# A fitted model's guesses (not simulated directly)

Compound & Symmetry & System & Method & Remark & Result \\
\hline
NaBiS$_2$ (sodium bismuth sulfide) & Pnma & N substitutional on S, in the growth that favours it most & ML-r²SCAN+rVV10 with HSE06 band edges & further charges may be stable & formation energy ΔE$_f$ with the Fermi level at the center of the bandgap 2.8 eV \\
NaBi5Te8 & C2/m & Bi vacancy, in the growth that favours it most & ML-r²SCAN+rVV10 with HSE06 band edges & further charges may be stable & formation energy ΔE$_f$ with the Fermi level at the center of the bandgap 0.8 eV \\
BaNb$_2$O$_6$ (barium metaniobate) & Pbam & C substitutional on O, in the growth that favours it most & ML-r²SCAN with HSE06 band edges & further charges may be stable & formation energy ΔE$_f$ with the Fermi level at the center of the bandgap 1.8 eV \\
ordered ZnBeTe$_{0.5}$Se$_{1.5}$ & Pc & Bi substitutional on Se & an ML model of the study of a defect (r²SCAN, against HSE06's band edges, with one trapped carrier's self-interaction removed) & further charges may be stable & formation energy of the defect with the Fermi level at mid-gap, under growth conditions that favour it 1.6 eV \\